Machine-learning estimates (not simulated directly).

We ran ML-r²SCAN on BaAg₂MgF₈ (P2₁3, No. 198) (remark: without LO-TO splitting) and found that its ω_max(Γ) is 503 1/cm.